ML-r2SCAN meta-GGA predicts that BaSrLa4O8 (Pmc21) has an elastic constant (C11) of 170 GPa.